Machine-learning estimates, not calculations

formula & method & remark & work of separation [J m⁻²] \\
\hline
MAX-phase V$_{2}$GaC(0001)/cubic GaSb(110) stack & estimated r2SCAN+rVV10 & this method failed a lab check: work of separation & 2.81 \\
Pm-3m LaZn(110) on R-3c NdAlO3(0001) & estimated r2SCAN+rVV10 & this method failed a lab check: work of separation & 1.69 \\